# Estimates from a network trained on simulations (not first-principles results)

Task: estimate the ML-HSE06 result for a carbon-on-phosphorus substitution in Ga3AlP4 (I-42m, #121) (remark: further charges may be stable).
Answer: (0/-) level relative to the valence band maximum 0.04 eV